Surrogate-model predictions for real and hypothetical materials:

With ML-r²SCAN+rVV10, we obtain for C11H10Cl2Hg2O4 [P-1] an electron effective mass of 2.11 m_e.
Calculations on Tl4SnO4 [P-1] with ML-r²SCAN yield an electron effective mass of 0.52 m_e.